- CsV(SiO4)2(100) surface (space group P1, #1): ML-r2SCAN+U tensile surface stress averaged over directions 0.23 N/m